Rough figures, taken from calculations and perturbed at random.

For W on In's site next to a vacancy of In in bixbyite In2O3 (Ia-3), we find the approximate HSE complex binding energy (positive means attraction) for neutral pair from neutral constituents to be 6.0 eV.
Turning to molybdenum in gold at 900 K, the approximate r²SCAN free energy of solute segregation to grain boundaries amounts to -0.14 eV.
The approximate HSE number for the (+/2+) charge transition level above the VBM of the Mg-Ga pair (MgAl–GaAl) in sapphire (aluminium oxide) is 0.59 eV.
Using approximate HSE, we find that the highest transition state energy for dopant hopping for migration of the Be_Cd–Vac_Cd pair in zinc-blende cadmium(II) telluride (2- charge state) (remark: The lowest form's or the saddle's largest moves, in the smaller cell and then in HSE06, add up to over 0.8 Å, so HSE06's value is less sure) is about 1.61 eV.
The approximate HSE06 + spin-orbit coupling result for the conduction band offset (In0.375Ga0.625As0.3125Sb0.6875 relative to In0.1875Ga0.8125As0.3125Sb0.6875) of an In0.1875Ga0.8125As0.3125Sb0.6875/In0.375Ga0.625As0.3125Sb0.6875 heterostructure, strained to InAs (001) is about -0.10 eV.
The diffusion activation energy for migration of the Mg_Al–Vac_Al pair in fcc aluminium, according to approximate r²SCAN, is about 1.54 eV.
Approximate r²SCAN predicts the single-vacancy formation energy for migration of the Cu_Ir–Vac_Ir pair in fcc iridium to be about 1.35 eV.
Our approximate HSE06 + spin-orbit coupling estimate of the valence band offset (Al0.0625Ga0.9375P relative to Al0.375Ga0.625As0.0625P0.9375) for Al0.0625Ga0.9375P/Al0.375Ga0.625As0.0625P0.9375 on In0.125Ga0.875P(110) is 0.32 eV.
We report the approximate HSE06 + spin-orbit coupling segregation energy E_seg from the bulk for interstitial Al in the amorphous film of an a-Mo0.33Si0.67/Si contact (site 2, 1 Mo and 5 Si neighbors, sample 3) as -1.2 eV.
This section concerns a vertical SbI3/ZrS2 heterostructure of monolayers (remark: this method failed a lab check: barrier for holes), whose valence band offset (ZrS2 relative to SbI3) in approximate r²SCAN+rVV10 with HSE06 band edges is about -0.23 eV.
Q: What is the approximate r²SCAN segregation energy from bulk Al0.5Ga0.5As for Se in place of As at the interface of Al0.5Ga0.5As on GaAs(001) (0.78×10¹⁴ per cm²)? A: -0.12 eV.
The table lists the approximate HSE06 + spin-orbit coupling conduction band offset (In0.625Ga0.375As relative to In0.875Ga0.125P) for an In0.875Ga0.125P/In0.625Ga0.375As heterostructure, strained to InP (001) as -0.35 eV.
The value we adopt for the approximate r²SCAN lowest calculated energy vs. the NN pair (charge +2, separation 3.91 Å) of the F-F pair (FO–FO) in antiferrodistortive strontium titanium oxide (remark: sensitive to the host's soft mode; the perfect host can distort, which the reference lacks) is about 0.61 eV.
The value we adopt for the approximate r²SCAN migration energy along [0 0 1] of Ru migration by the interstitial mechanism in GeO2 (P3121, α-quartz, charge +2, unpaired electrons: 2) (remark: If the spin changes on the way, to 4 unpaired electrons, the barrier in r2SCAN could be as low as 0.44 eV; If the spin changes on the way, to 4 unpaired electrons, the barrier in HSE06 could be as low as 0.42 eV) is about 0.79 eV.
Next is Sn for Si in plane 3 (site 3, with 4 Si as neighbours) at a contact of amorphous Ni0.50Si0.50 on Si, sample 4, where approximate r²SCAN (VASP, relaxed) puts the electron SBH shift at about 0.06 eV.
Density functional theory with approximate r²SCAN puts the three-dimensional migration energy for migration of the Cu interstitial in zinc-blende ZnTe (1+ charge state) at 0.38 eV.
Modelling the Li-Li pair (Li_i–Li_Ga) in hexagonal gallium(III) nitride with approximate HSE, one finds that the complex binding energy (positive means attraction) for Li_Ga^2- + Li_i^+ -> (Li_Ga–Li_i)^- is about 1.81 eV.
Entry for Si on the C site (SiC) in 4H-carborundum: approximate HSE (0/+) charge transition level below the CBM = 2.57 eV.
